Ag (001)/SiO2 (101) (α-cristobalite structure) stack / ML-r²SCAN+rVV10 with HSE06 band edges / electron barrier height: 3.43 eV
RhPtPdNiGa10Sr2 (space group #12) / ML-DFT (r2SCAN) / shear modulus: 40.4 GPa
1L-Bi2Te3 supported on In (001) / ML-r²SCAN+rVV10 with HSE06 band edges (remark: this method failed a lab check) / electron barrier height: -0.75 eV
β-Co2SiO4, neutral vacant O site, at the O-rich extreme / ML-DFT (r2SCAN) / ΔEf: 5.21 eV